Surrogate-model predictions

rhombohedral RbNdO2(10-14)/orthorhombic Ca2Si(001) interface; surrogate r2SCAN+rVV10; work of separation: 0.69 J/m²
orthorhombic V2C(110)/cubic Mo3Ga(100) interface; surrogate r2SCAN+rVV10; work of separation: 5.16 J/m²
cubic KMgF3(110)/orthorhombic LaGaO3(001) interface; surrogate r2SCAN+rVV10; work of separation: 2.08 J/m²
I4/mcm W5Si3(110) on P63/mcm Hf5Si3(10-10); surrogate r2SCAN+rVV10; work of separation: 4.26 J/m²
tetragonal Ta5Si3(110)/hexagonal Ti3Al(10-10) interface; surrogate r2SCAN+rVV10; work of separation: 4.51 J/m²
tetragonal Pr2O2Te(103)/SnSe(100) (Pnma) interface; surrogate r2SCAN+rVV10; work of separation: 0.55 J/m²
hexagonal PtSn(10-10)/orthorhombic SrY2O4(001) interface; surrogate r2SCAN+rVV10 (remark: this method failed a lab check: work of separation); work of separation: 1 J/m²
monoclinic Pd7Se2(10-1)/tetragonal Cr5B3(101) interface; surrogate r2SCAN+rVV10; work of separation: 4.01 J/m²
tetragonal SnO2(110)/tetragonal TeO2(100) interface; surrogate r2SCAN+rVV10; work of separation: 0.67 J/m²
trigonal TiTe2(0001)/rhombohedral AgScO2(0001) interface; surrogate r2SCAN+rVV10 (remark: this method failed a lab check: work of separation); work of separation: 1.02 J/m²
C2/m CuAl(11-2) on Fm-3m BaF2(110); surrogate r2SCAN+rVV10 (remark: this method failed a lab check: work of separation); work of separation: 0.87 J/m²
cubic KI(100)/cubic PbTe(100) interface; surrogate r2SCAN+rVV10; work of separation: 0.22 J/m²
orthorhombic Ru5Si3(110)/orthorhombic Sb2Se3(100) interface; surrogate r2SCAN+rVV10 (remark: this method failed a lab check: work of separation); work of separation: 2.22 J/m²
cubic ErMg(100)/monoclinic MgGeO3(110) interface; surrogate r2SCAN+rVV10 (remark: this method failed a lab check: work of separation); work of separation: 2.23 J/m²
Im-3m V(110) on C2/m TaSb2(20-1); surrogate r2SCAN+rVV10; work of separation: 3.06 J/m²
hexagonal ZrTe(10-11)/monoclinic Ca3V2O8(100) interface; surrogate r2SCAN+rVV10 (remark: this method failed a lab check: work of separation); work of separation: 1.68 J/m²
orthorhombic VB(010)/cubic BN(110) interface; surrogate r2SCAN+rVV10 (remark: this method failed a lab check: work of separation); work of separation: 2.54 J/m²
orthorhombic TaB(010)/rhombohedral Bi4Se3(0001) interface; surrogate r2SCAN+rVV10; work of separation: 2.69 J/m²
HfO2(010) (Pbca)/orthorhombic RuAl2(101) interface; surrogate r2SCAN+rVV10; work of separation: 2.07 J/m²
Cd(0001) in contact with NbB(111) (CrB type); surrogate r2SCAN+rVV10 (remark: this method has passed no lab check, and failed one on pairs that react); work of separation: 2.1 J/m²
orthorhombic Y3Ge4(001)/cubic Nb(110) interface; surrogate r2SCAN+rVV10; work of separation: 3.03 J/m²
orthorhombic Ag3Sn(001)/rhombohedral AgInO2(01-12) interface; surrogate r2SCAN+rVV10 (remark: this method failed a lab check: work of separation); work of separation: 0.94 J/m²
hexagonal Sc2O2S(0001)/cubic DyNiSb(110) interface; surrogate r2SCAN+rVV10; work of separation: 1.02 J/m²
cubic PtIn2(111)/hexagonal Hf5Ge3(0001) interface; surrogate r2SCAN+rVV10; work of separation: 3.2 J/m²